Throughout this document, values are a machine-learned model's estimates of what the named functional would produce, not calculations or measurements. Some random noise has been added.

In the ML-predicted HSE06 description of an Au–S defect pair (Au(Ge)–S(i)) in diamond-cubic Ge, the binding energy (positive if they attract) (between neutral defects) is 0.9 eV.
ML-predicted r²SCAN puts the work of separation for Pd2Si(10-11) covered first with a sheet density of 9.4e14 S atoms per cm² and then with Mo(110) (remark: not checked against measurements) at about 0.6 J/m2.
With the ML-predicted HSE06 functional, the binding energy E$_{b}$ (neutral defects, positive = bound) for hydrogen in an interstitial position paired with hafnium in an interstitial position in A-La$_{2}$O$_{3}$ works out to 1.71 eV.
Density functional theory with ML-predicted r²SCAN puts the work of adhesion (energy per area to part the interface into relaxed surfaces, leaving the impurity where the energy is lower) for In(101) on LiF(001) with Cl at 0.17 monolayer coverage between them (remark: not checked against measurements) at 0.08 J/m2.
The ML-predicted HSE06 value of the complex binding energy for neutral pair from neutral constituents (isolated defects minus complex) for a defect pair of a Ti-on-In substitution and the Co interstitial in bixbyite indium oxide is 0.18 eV.
Property: best-site segregation energy; system: an interface between Pt3Si and Ge(001) containing one Zn atom in place of a host Ge atom (remark: an idealized interface); ML-predicted r²SCAN value: about -1.11 eV.
For a pair made of a substitutional tin dopant and a sodium interstitial defect in Ge, the binding energy of the complex (energy released on pairing) for neutral pair from neutral constituents expected from ML-predicted HSE06 is about 0.4 eV.
ML-predicted HSE06 | the C–Al complex (C(S)–Alᵢ) in cubic ZnS | binding energy (positive if they attract) (between neutral defects) | 6.0 eV
